Estimates for ideal, clean interfaces

crystal & theory & remark & work of separation [J/m²] \\
\hline
HfC(100)/Nb3Si2(100) & ML-r2SCAN+rVV10 & - & 2.69 \\
Zr5Te6(10-10)/ZrTe2(0001) & ML-r2SCAN+rVV10 & - & 0.26 \\
Pa(110)/PtIn2(111) & ML-r2SCAN+rVV10 & - & 2.62 \\
NiGe(011)/ScAlCO(01-12) & ML-r2SCAN+rVV10 & this method failed a lab check: work of separation & 1.39 \\
NbIr3(111)/ZnPtF6(01-12) & ML-r2SCAN+rVV10 & this method failed a lab check: work of separation & 1.39 \\
YSe(100)/Ti3AlC(100) & ML-r2SCAN+rVV10 & - & 2.25 \\
Pm-3m ThTe(110) on I4/m Hf5Te4(110) & ML-r2SCAN+rVV10 & - & 1.32 \\
P6322 Ni3N(0001) on Fm-3m PbTe(111) & ML-r2SCAN+rVV10 & this method failed a lab check: work of separation & 1.71 \\
R-3c AlF3(01-12) on R-3m NaHF2(01-12) & ML-r2SCAN+rVV10 & - & 1.06 \\
Au(110)/Ga2AsP(112) [zincblende (110)] & ML-r2SCAN+rVV10 & this method failed a lab check: work of separation & 1.43 \\
PtSe2(0001)/Ag2MoO4(111) & ML-r2SCAN+rVV10 & this method failed a lab check: work of separation & 0.52 \\
Mo(110) on NaF(110) (rock salt structure) & ML-r2SCAN+rVV10 & this method failed a lab check: a work of adhesion's change between two substrates & 0.63 \\
LuIr2(100)/Cu3NbS4(100) & ML-r2SCAN+rVV10 & this method failed a lab check: work of separation & 2.14 \\
Fm-3m Mg2Ge(110) on Fd-3m Bi2Sn2O7(110) & ML-r2SCAN+rVV10 & - & 1.65 \\
Mo3Ge(111)/Th(100) & ML-r2SCAN+rVV10 & - & 3.54 \\
NiSb(10-10)/Ba3SiO5(112) & ML-r2SCAN+rVV10 & this method failed a lab check: work of separation & 0.59 \\
Fm-3m Pt(110) on I-43d Y2C3(100) & ML-r2SCAN+rVV10 & - & 4.41 \\
Cmcm SrSn(010) on Cmcm TiSi2(021) & ML-r2SCAN+rVV10 & - & 1.17 \\
Zr(0001) on O-terminated PdCoO2(0001) & ML-r2SCAN+rVV10 & this method has passed no lab check, and failed one on pairs that react & 6.07 \\
Pt2Ge(11-21)/ScGe(001) & ML-r2SCAN+rVV10 & - & 3.15 \\
Mo5Ge3(100)/WSi2(001) & ML-r2SCAN+rVV10 & - & 2.71 \\
MgAu(110)/MoSi2(001) & ML-r2SCAN+rVV10 & - & 2.32 \\
MgF2(110)/PbF2(110) & ML-r2SCAN+rVV10 & - & 0.52 \\
Pm-3m YbIn(100) on Pnma Cd2GeAs4(001) & ML-r2SCAN+rVV10 & this method failed a lab check: work of separation & 1.8 \\